formula & space group & theory & formation enthalpy [eV per atom] \\
\hline
Sn(CO2)2 & Pbcn, orthorhombic & ML-r2SCAN meta-GGA & -1.22 \\
Zn3BeSe4 & R3m, rhombohedral & ML-r2SCANh & -0.89 \\
Sc3TcIn2 & P-3m1, trigonal & ML-r2SCAN meta-GGA & -0.46 \\
Sc4ZnAg5 & C2/m, monoclinic & ML-r2SCAN meta-GGA & -0.21 \\
CeO & P-1, triclinic & ML-r2SCAN+rVV10 & -3.05 \\
MoTi3S6 & P-31c, trigonal & ML-r2SCAN meta-GGA & -1.42 \\
Nd2O2(O2) & C2/m, monoclinic & ML-r2SCAN+rVV10 & -3.17 \\
SrCaZn6Sn4 & I4/mmm & ML-r2SCAN meta-GGA & -0.23 \\
Mg2Ni2RhO6 & C2/m & ML-r2SCAN+U & -1.76 \\
ordered Ba1.5Sr4Ca0.5Mg & P-31m, trigonal & ML-r2SCAN meta-GGA & 0.02 \\
CaTlBi2 & P4/mmm, tetragonal & ML-DFT (PBEsol) & -0.41 \\
TlHfO(AsO4) & P41, tetragonal & ML-r2SCAN meta-GGA & -2.23 \\
Ba2LaSbO6 & P21/c & ML-r2SCAN meta-GGA & -2.88 \\
ErNb3B2Rh3 & Cm, monoclinic & ML-r2SCAN meta-GGA & -0.65 \\
NH4RbSSr4 & Pnma, orthorhombic & ML-r2SCAN meta-GGA & -0.91 \\
Cu3MgRuIr3Te16 & P1 & ML-r2SCAN+rVV10 & -0.26 \\